Learned estimates of DFT results for possibly hypothetical materials (not simulated directly)

We ran ML-r2SCAN with HSE06 band edges on a hydrogen interstitial (Hᵢ) in olivine magnesium orthogermanate (in the growth environment that most promotes this defect) (remark: further charges may be stable) and found that its E_f(q = +1, EF = E_VBM) is -1.98 eV.
We ran ML-r2SCAN with HSE06 band edges on fluorine at the oxygen position (FO) in β-beryllium monoxide (in the growth environment that most promotes this defect) (remark: further charges may be stable) and found that its E_f(q = +1, EF = E_VBM) is -4.01 eV.
When interstitial bismuth (Biᵢ) in LaBi₃Te₆ (space group No. 11) (in the growth environment that most promotes this defect) is calculated with ML-r2SCAN+rVV10 with HSE06 band edges (remark: further charges may be stable), the E_f(q = +1, EF = E_VBM) is 0.65 eV.
We ran ML-r2SCAN+rVV10 with HSE06 band edges on chlorine at the sulfur position (ClS) in MgCd₃S₄ (space group No. 215) (in the growth environment that most promotes this defect) (remark: further charges may be stable) and found that its E_f(q = +1, EF = E_VBM) is -1.33 eV.
When fluorine at the sulfur position (FS) in KCuFe₂S₄ (space group No. 9) (in the growth environment that most promotes this defect) is calculated with ML-r2SCAN with HSE06 band edges (remark: further charges may be stable), the E_f(q = +1, EF = E_VBM) is 0.33 eV.
When a hydrogen interstitial (Hᵢ) in CsSmSiS₄ (space group No. 19) (in the growth environment that most promotes this defect) is calculated with ML-r2SCAN+rVV10 with HSE06 band edges (remark: further charges may be stable), the E_f(q = +1, EF = E_VBM) is -0.37 eV.
When the phosphorus vacancy (VP) in zinc tin diphosphide (space group No. 122) (in the growth environment that most promotes this defect) is calculated with ML-r2SCAN with HSE06 band edges (remark: further charges may be stable), the E_f(q = +1, EF = E_VBM) is 0.94 eV.
We ran ML-r2SCAN+rVV10 with HSE06 band edges on palladium at the zinc position (PdZn) in HgZn₃Te₄ (space group No. 31) (in the growth environment that most promotes this defect) (remark: further charges may be stable) and found that its E_f(q = +1, EF = E_VBM) is 1.11 eV.
We ran ML-r2SCAN with HSE06 band edges on beryllium at the oxygen position (BeO) in Sm₃BO₆ (space group No. 148) (in the growth environment that most promotes this defect) (remark: further charges may be stable) and found that its E_f(q = +1, EF = E_VBM) is 0.02 eV.
When platinum at the antimony position (PtSb) in KNaSbAsF₁₂ (space group No. 2) (in the growth environment that most promotes this defect) is calculated with ML-r2SCAN with HSE06 band edges (remark: further charges may be stable), the E_f(q = +1, EF = E_VBM) is -0.55 eV.
When a hydrogen interstitial (Hᵢ) in monoclinic gadolinium orthosilicate (in the growth environment that most promotes this defect) is calculated with ML-r2SCAN with HSE06 band edges (remark: further charges may be stable), the E_f(q = +1, EF = E_VBM) is -1.89 eV.
We ran ML-r2SCAN with HSE06 band edges on O vacancy in GaTiO3 (space group P-31m) (in the growth that favours it most) (remark: further charges may be stable) and found that its E_f(q = +1, EF = E_VBM) is 0.32 eV.
We ran ML-r2SCAN with HSE06 band edges on Sb on Ge's site in CdGeP2 (space group I-42d) (in the growth that favours it most) (remark: further charges may be stable) and found that its E_f(q = +1, EF = E_VBM) is 0.29 eV.
When the arsenic vacancy (VAs) in MgZnSi₂As₄ (space group No. 82) (in the growth environment that most promotes this defect) is calculated with ML-r2SCAN with HSE06 band edges (remark: further charges may be stable), the E_f(q = +1, EF = E_VBM) is 2.01 eV.
We ran ML-r2SCAN+rVV10 with HSE06 band edges on Ge on As's site in As2S3 (space group P21/c) (in the growth that favours it most) (remark: further charges may be stable) and found that its E_f(q = +1, EF = E_VBM) is 0.19 eV.
When thulium at the zinc position (TmZn) in AgZn₂GaS₄ (space group No. 121) (in the growth environment that most promotes this defect) is calculated with ML-r2SCAN+rVV10 with HSE06 band edges (remark: further charges may be stable), the E_f(q = +1, EF = E_VBM) is -0.01 eV.
When the molybdenum vacancy (VMo) in Mo₂Se₃S (space group No. 160) (in the growth environment that most promotes this defect) is calculated with ML-r2SCAN+rVV10 with HSE06 band edges (remark: further charges may be stable), the E_f(q = +1, EF = E_VBM) is 3.82 eV.
We ran ML-r2SCAN with HSE06 band edges on chlorine at the oxygen position (ClO) in In₃O₃(PO₄) (space group No. 160) (in the growth environment that most promotes this defect) (remark: further charges may be stable) and found that its E_f(q = +1, EF = E_VBM) is -1.79 eV.
When a hydrogen interstitial (Hᵢ) in huntite (CaMg₃(CO₃)₄) (in the growth environment that most promotes this defect) is calculated with ML-r2SCAN with HSE06 band edges (remark: further charges may be stable), the E_f(q = +1, EF = E_VBM) is -1.59 eV.
We ran ML-r2SCAN with HSE06 band edges on arsenic at the sulfur position (AsS) in Tl₁₀S₁₉ (space group No. 86) (in the growth environment that most promotes this defect) (remark: further charges may be stable) and found that its E_f(q = +1, EF = E_VBM) is 0.65 eV.
When N on O's site in MgCd7O8 (space group P3m1) (in the growth that favours it most) is calculated with ML-r2SCAN with HSE06 band edges (remark: further charges may be stable), the E_f(q = +1, EF = E_VBM) is 2.63 eV.
We ran ML-r2SCAN+rVV10 with HSE06 band edges on zirconium at the bismuth position (ZrBi) in caesium bismuth bromide perovskite (in the growth environment that most promotes this defect) (remark: further charges may be stable) and found that its E_f(q = +1, EF = E_VBM) is -1.35 eV.
When S on Hg's site in HgMgS2 (space group Pmn21) (in the growth that favours it most) is calculated with ML-r2SCAN+rVV10 with HSE06 band edges (remark: further charges may be stable), the E_f(q = +1, EF = E_VBM) is 1.04 eV.
We ran ML-r2SCAN with HSE06 band edges on Ti on Ga's site in BiGaTeO6 (space group P312) (in the growth that favours it most) (remark: further charges may be stable) and found that its E_f(q = +1, EF = E_VBM) is -1.36 eV.